None of the values below was calculated or measured; each is a machine-learned estimate of what the named method would yield. Some random noise has been added.

Using surrogate r²SCAN+rVV10, we find that the work of separation (relaxed, with the impurity staying on whichever surface gives the lower energy) for the TiN(001)/TiSi-terminated Mn5Si3-structured Ti5Si3(0001) boundary decorated with 4.9 atoms/nm² of O (remark: this method has passed no lab check, and failed one on pairs that react) is 1.5 J/m2.
If you need the relaxed separation energy per unit area for an overlayer of Au(111) on Si-terminated X1 oxyorthosilicate-structured La2SiO5(010) with Zr at a coverage of 0.76 ML at the buried interface (remark: not checked against measurements), surrogate r²SCAN gives 1.2 J/m2.
The relaxed separation energy per unit area obtained with surrogate r²SCAN for the Au(001)/spinel-structured MgGa2O4(001) stack with 4.3e14 O atoms per square centimetre between the layers (remark: not checked against measurements) is about 0.5 J/m2.
The surrogate r²SCAN prediction for the relaxed work of separation of Rh(111) bonded to CuAl2-structured Ni2B(101) with H at 0.45 monolayer coverage in between (remark: not checked against measurements) is about 3.1 J/m2.
Here the work of adhesion (energy per area to part the interface into relaxed surfaces, leaving the impurity where the energy is lower) for Fe2P-structured Pd2Si(0001) coated with Ir(001), with C at an areal density of 12.0 nm^-2 at the boundary (remark: not checked against measurements) is given by surrogate r²SCAN as 2.0 J/m2.
